According to ML-r2SCAN+rVV10 with HSE06 band edges, Se on Bi's site in Ag3BiSe3 [R-3] (in the growth that favours it most) (remark: further charges may be stable) has an energy of defect formation with the Fermi level at the gap centre of 1.03 eV.